Surrogate-model predictions

diamond cubic Si, interstitial N beside a Pt atom occupying a Si site by ML-estimated HSE06 -> binding energy (positive if they attract) (between neutral defects) 1.47 eV
wurtzite ZnO in P63mc, 1NN complex of the C_Zn substitutional defect with Nb substituting for Zn by ML-HSE06 -> binding energy with the Fermi level at the conduction band's bottom 0.96 eV
4H-SiC, complex of a B_Si substitution and Se substituting for C by ML-HSE06 (remark: shallow levels aren't counted) -> +1/0 level relative to the VBM 2.98 eV
SiGe, ordered as zinc blende (the real alloy is random), As on Si's site next to Hf on Si's site by ML-HSE06 -> binding energy (positive if they attract) (As_Si(+1) + Hf_Si(0) → As_Si–Hf_Si(+1)) 0.04 eV